These calculated values have been blurred a little, so none is exact

With approximate HSE06, we obtain for Si on In's site next to a vacancy of P in zinc-blende InP a fixed-charge binding energy (q = +2) of -0.34 eV.

With approximate HSE06, we obtain for a single Ga atom replacing Ge immediately neighbouring the Li_i defect in germanium a binding energy (positive if they attract) (Ga_Ge(-1) + Li_i(+1) → Ga_Ge–Li_i(0)) of 0.42 eV.